Machine-learning estimates, not calculations

Crystal & Symmetry & Case & Theory & Result \\
\hline
tungstenite (WS2) & P63/mmc & Ga in place of one S atom next to interstitial H & surrogate HSE06 & pair binding energy (Ga_S(-1) + H_i(+1) → Ga_S–H_i(0)) 1.6 eV \\
rutile SnO2 & - & Cl replacing an O atom paired with Lu replacing a Sn atom & surrogate HSE06 & binding energy (positive if they attract) (Cl_O(+2) + Lu_Sn(+1) → Cl_O–Lu_Sn(+3)) 0.83 eV \\
wurtzite ZnO & P63mc & one Na atom in an interstitial position directly beside one Ga atom in place of a host Zn atom & estimated HSE06 & binding energy for all-neutral constituents -0.53 eV \\
zircon (ZrSiO4) & - & complex of Ag replacing a Si atom and N in place of one O atom & ML-HSE06 & binding energy of the pair in charge state -4 -1.59 eV \\
silicon & - & P at a Si site next to a Cr interstitial & ML-predicted HSE06 & association energy for P_Si(+1) + Cr_i(0) + e⁻ → P_Si–Cr_i(0) 0.16 eV \\
zinc-blende InP & - & nearest-neighbor pair of a Te_P substitution and a Cl atom occupying a P site & estimated HSE06 & binding energy (positive if they attract) (Cl_P(0) + Te_P(+1) → Cl_P–Te_P(+1)) 0.15 eV \\
wurtzite GaN & - & Be on the Ga site paired with substitutional Zr on the Ga sublattice & ML-HSE06 & binding energy associated with Be_Ga(-1) + Zr_Ga(+1) → Be_Ga–Zr_Ga(0) 0.6 eV \\
β-Si3N4 & - & Sr on Si's site next to interstitial H & estimated HSE06 & energy gain upon Sr_Si(-1) + H_i(+1) → Sr_Si–H_i(0) 1.89 eV \\
β-Ga2O3 & - & Sn on Ga's site next to interstitial Li & ML-HSE06 & binding energy with the Fermi level at the host's own trapped hole's level -0.39 eV \\
crystalline InGaZnO4, with Ga and Zn ordered in rows & - & complex of indium at a zinc site and titanium in place of one zinc atom & ML-predicted HSE06 & binding energy (positive if they attract) (Fermi level at the conduction band's bottom) -0.65 eV \\
monoclinic HfO2 & P21/c & N at a site normally held by O in the first coordination shell of the N_i defect & ML-estimated HSE06 & binding energy (positive if they attract) (N_O(+4) + N_i(+2) → N_O–N_i(+6)) -0.49 eV \\
zinc-blende SiGe & - & Al_Si-Be_i pair, an ordered alloy & ML-HSE06 & binding energy (attraction positive) for Al_Si(-1) + Be_i(+2) → Al_Si–Be_i(+1) 0.88 eV \\
theta-Al2O3 & - & Ni_i interstitial beside substitutional Na on the Al sublattice & ML-estimated HSE06 & binding energy evaluated at the valence band's top 1.51 eV \\
bixbyite In2O3 & Ia-3 & Ta on the In sublattice adjacent to substitutional N on the O site & ML-estimated HSE06 & binding energy (positive if they attract) (Fermi level at the host's own trapped hole's level) -2.44 eV \\
bulk 2H-MoS2 & - & complex of substitutional Cl on the S sublattice and substitutional Zn on the Mo sublattice & ML-estimated HSE06 & reaction energy gain for Cl_S(+1) + Zn_Mo(-1) → Cl_S–Zn_Mo(0) 1.26 eV \\
diamond-cubic Ge & - & Al-on-Ge substitution as a nearest neighbour of substitutional Te on the Ge site & ML-predicted HSE06 & charge-neutral pair binding energy 1.59 eV \\
zinc-blende ZnS & - & nearest-neighbour pair of Cl occupying one S site and the C_i defect & estimated HSE06 & stabilization energy of the pair in Cl_S(+1) + C_i(-2) → Cl_S–C_i(-1) 1.59 eV \\
rutile TiO2 & - & Li substituting for Ti paired with substitutional Mg on the Ti sublattice & surrogate HSE06 & binding energy (positive if they attract) (Fermi level at mid-gap) -0.43 eV \\
2H-AlN & - & Ga-on-Al substitution next to As occupying one Al site & surrogate HSE06 & binding energy (Fermi level at the conduction band's bottom) 0.09 eV \\
HfZrO4 & Pc & first-neighbour pair formed by substitutional P on the O site and Sc at a site normally held by Hf, an ordered alloy & ML-predicted HSE06 & binding energy of the complex formed via P_O(+7) + Sc_Hf(-1) → P_O–Sc_Hf(+6) 1.96 eV \\
MgO & Fm-3m & As on O's site next to Ge on Mg's site & ML-estimated HSE06 & binding energy (positive if they attract) (As_O(-1) + Ge_Mg(-1) → As_O–Ge_Mg(-2)) 0.9 eV \\
zinc-blende GaAs & - & nearest-neighbor pair of Sr in place of one Ga atom and a Be atom occupying a Ga site & ML-predicted HSE06 & pair binding energy (Be_Ga(-1) + Sr_Ga(+1) → Be_Ga–Sr_Ga(0)) 0.6 eV \\
zinc-blende AlAs & F-43m & In on Al's site next to Li on Al's site & estimated HSE06 & binding energy of the 0 complex 0.07 eV \\
3C-SiC & F$\bar{4}$3m & pair made of vanadium replacing Si and a Cl interstitial defect & estimated hybrid DFT (HSE06) & pairing energy (positive if bound) for Fermi energy at mid-gap 1.11 eV \\
α-quartz SiO2 & - & substitutional selenium on the oxygen sublattice paired with interstitial carbon & surrogate HSE06 & neutral complex dissociation energy 1.06 eV \\
cuprite Cu2O & - & H_i interstitial beside Nb in place of one Cu atom & ML-predicted HSE06 & binding energy for Nb_Cu(+1) + H_i(-1) → Nb_Cu–H_i(0) 1.16 eV \\
monoclinic ZrO2 & - & Ba at a site normally held by Zr and the Al_Zr substitutional defect side by side & estimated HSE06 & charge-conserving binding energy for Al_Zr(0) + Ba_Zr(0) → Al_Zr–Ba_Zr(0) 1.89 eV \\
romarchite (SnO) & - & S_O-Si_Sn complex & surrogate HSE06 & complex binding energy, S_O(0) + Si_Sn(0) → S_O–Si_Sn(0) 0.14 eV \\
diamond & - & nearest-neighbour pair of a vacancy on the C sublattice and one Na atom in an interstitial position & ML-predicted HSE06 & binding energy for E_F pinned at the conduction band's bottom 6.68 eV \\
Si2N2O & Cmc21 & Fe_Si-Y_Si complex & estimated HSE06 & binding energy (positive if they attract) (Fe_Si(0) + Y_Si(0) → Fe_Si–Y_Si(0)) 0.76 eV \\
hafnon, HfSiO4 & - & nearest-neighbor pair of tellurium on the oxygen site and a silicon atom occupying a hafnium site & ML-estimated HSE06 & binding energy (positive if they attract) (Si_Hf(-2) + Te_O(0) → Si_Hf–Te_O(-2)) 1.85 eV \\
zinc-blende GaSb & F-43m & nearest-neighbor pair of a Cl atom at an interstitial site and a Ge atom occupying a Ga site & estimated HSE06 & Fermi-level-dependent binding energy at mid-gap 0.35 eV \\